Machine-learning estimates, not calculations

* Fd-3m HfW2(110) on R32 Ni3Se2(01-12): ML-estimated r2SCAN+rVV10 work of separation W_sep 3.81 J m-2
* Cd(0001) on ZnF2(110) (rutile structure): ML-estimated r2SCAN+rVV10 (remark: this method failed a lab check: a work of adhesion's change between two substrates) work of separation W_sep 0.5 J m-2
* Zr₃Te(110) (I4̄) on a BaNb₄O₆(100) (P4/mmm) substrate: ML-estimated r2SCAN+rVV10 work of separation W_sep 3.42 J m-2
* HfSe₂(0001) (P3̄m1) on a CaSnO₃(101̄4) (R3̄) substrate: ML-estimated r2SCAN+rVV10 work of separation W_sep 0.36 J m-2
* P63/mmc V2AlC(0001) on P63/mmc AlTi4N3(0001): ML-estimated r2SCAN+rVV10 work of separation W_sep 5.63 J m-2
* LuRh₂(111) (Fd3̄m) on a KF(100) (Fm3̄m) substrate: ML-estimated r2SCAN+rVV10 (remark: this method failed a lab check: work of separation) work of separation W_sep 0.97 J m-2
* VB(010) (Cmcm) on a CoSi₂(110) (Fm3̄m) substrate: ML-estimated r2SCAN+rVV10 work of separation W_sep 4.56 J m-2
* IrO₂(110) (P4₂/mnm) on a V₃Si(110) (Pm3̄n) substrate: ML-estimated r2SCAN+rVV10 work of separation W_sep 5.34 J m-2
* P63mc CdBr2(0001) on I41/amd Mg2NF(101): ML-estimated r2SCAN+rVV10 work of separation W_sep 0.35 J m-2
* Zr₅Al₃C(0001) (P6₃/mcm) on a Xe(111) (Fm3̄m) substrate: ML-estimated r2SCAN+rVV10 (remark: this method failed a lab check: work of separation) work of separation W_sep 0.27 J m-2
* V₃Si(100) (Pm3̄n) on a Cu₂MgSiSe₄(010) (Pmn2₁) substrate: ML-estimated r2SCAN+rVV10 (remark: this method failed a lab check: work of separation) work of separation W_sep 2 J m-2
* film of Ti(0001) on Si-terminated La₂SiO₅(010) (X1 oxyorthosilicate type): ML-estimated r2SCAN+rVV10 (remark: this method failed a lab check: a work of adhesion's change between two substrates) work of separation W_sep 1.72 J m-2
* Hf₃Al₃C₅(0001) (P6₃/mmc) on an YAg(111) (Pm3̄m) substrate: ML-estimated r2SCAN+rVV10 work of separation W_sep 2.56 J m-2
* Ti₅Al₂C₃(0001) (R3̄m) on a MoSi₂(101) (I4/mmm) substrate: ML-estimated r2SCAN+rVV10 work of separation W_sep 4.21 J m-2
* Zr₃O(101̄1) (R3̄c) on a Nb₃B₂(100) (P4/mbm) substrate: ML-estimated r2SCAN+rVV10 work of separation W_sep 4.07 J m-2
* ZrTe(101̄0) (P6̄m2) on a Cu₃TaSe₄(100) (P4̄3m) substrate: ML-estimated r2SCAN+rVV10 (remark: this method failed a lab check: work of separation) work of separation W_sep 0.64 J m-2
* Im-3m W(110) on P4/mbm KAlF4(001): ML-estimated r2SCAN+rVV10 (remark: this method failed a lab check: work of separation) work of separation W_sep 0.15 J m-2
* Ta₅N₆(101̄0) (P6₃/mcm) on a ZrSi₂(010) (Cmcm) substrate: ML-estimated r2SCAN+rVV10 work of separation W_sep 4.63 J m-2
* Pt₃Ge(101) (I4/mcm) on a Ta₂O₅(100) (C2/c) substrate: ML-estimated r2SCAN+rVV10 (remark: this method failed a lab check: work of separation) work of separation W_sep 1.02 J m-2
* SrMg₂N₂(101̄1) (P3̄m1) on a ZrO₂(001) (P4₂/nmc) substrate: ML-estimated r2SCAN+rVV10 work of separation W_sep 1.06 J m-2
* film of CuAu(101) on ZrSi(210) (FeB type): ML-estimated r2SCAN+rVV10 (remark: this method has passed no lab check, and failed one on pairs that react) work of separation W_sep 2.8 J m-2
* Zr₃O(101̄1) (R3̄c) on a RbBr(100) (Fm3̄m) substrate: ML-estimated r2SCAN+rVV10 (remark: this method failed a lab check: work of separation) work of separation W_sep 0.59 J m-2
* Nb(110) on Mo2C(110) (ζ-Fe2N structure): ML-estimated r2SCAN+rVV10 (remark: this method has passed no lab check, and failed one on pairs that react) work of separation W_sep 4.52 J m-2
* Ni(110) (Fm3̄m) on a Ni₃Ge(111) (Pm3̄m) substrate: ML-estimated r2SCAN+rVV10 work of separation W_sep 3.7 J m-2